Surrogate-model predictions for possibly hypothetical materials

ML-DFT (r2SCAN) run on Ca3Ti2O7 (Ima2), Ca and Ti on each other's sites, charge: 0 finished: ΔE for site exchange of a nearby atom pair = 2.58 eV
ML-DFT (r2SCAN) run on Sr2GeO4 (Pna21), Ge and Sr on each other's sites, charge: 0 finished: ΔE for site exchange of a nearby atom pair = 5.84 eV
ML-r²SCAN+rVV10 run on KRbBeHgAs2 (P4mm), As and Hg on each other's sites, charge: 0 finished: ΔE for site exchange of a nearby atom pair = 1.73 eV
ML-DFT (r2SCAN) run on MgScSn (#194), Mg–Sn exchange defect, charge: 0 finished: ΔE for site exchange of a nearby atom pair = 1.40 eV
ML-DFT (r2SCAN) run on AgAl₂Ca₂Zn₅ (#36), Al–Zn exchange defect, charge: 0 finished: ΔE for site exchange of a nearby atom pair = -0.02 eV
ML-DFT (r2SCAN) run on AsNdSe (#62), Se–As exchange defect, charge: 0 finished: ΔE for site exchange of a nearby atom pair = 2.22 eV
ML-DFT (r2SCAN) run on Al₃RuSn₂Y₃ (#189), Al–Sn exchange defect, charge: 0 finished: ΔE for site exchange of a nearby atom pair = 0.76 eV
ML-DFT (r2SCAN) run on AlGaO₃ (#12), Al–Ga exchange defect, charge: 0 finished: ΔE for site exchange of a nearby atom pair = 0.11 eV
ML-r²SCAN+U run on Cu₂GeNiO₅ (#12), Cu–Ni exchange defect, charge: 0 finished: ΔE for site exchange of a nearby atom pair = 0.52 eV
ML-DFT (r2SCAN) run on FeO₆Sr₄ (#167), Fe–Sr exchange defect, charge: 0 finished: ΔE for site exchange of a nearby atom pair = 3.09 eV
ML-DFT (r2SCAN) run on Cu₂Sc (#139), Cu–Sc exchange defect, charge: 0 finished: ΔE for site exchange of a nearby atom pair = 2.24 eV
ML-DFT (r2SCAN) run on Ca₃O₁₂Sc₂Si₃ (#230), Sc–Ca exchange defect, charge: 0 finished: ΔE for site exchange of a nearby atom pair = 1.64 eV
ML-DFT (r2SCAN) run on Cu3Ge (P63/mmc), Ge and Cu on each other's sites, charge: 0 finished: ΔE for site exchange of a nearby atom pair = 0.95 eV
ML-DFT (r2SCAN) run on As₃Hf₃Sr₂ (#187), As–Hf exchange defect, charge: 0 finished: ΔE for site exchange of a nearby atom pair = 4.25 eV
ML-DFT (r2SCAN) run on InNi₂Zn₃ (#166), In–Zn exchange defect, charge: 0 finished: ΔE for site exchange of a nearby atom pair = 0.38 eV
ML-DFT (r2SCAN) run on AlZr6Co2 (Immm), Al and Zr on each other's sites, charge: 0 finished: ΔE for site exchange of a nearby atom pair = 0.90 eV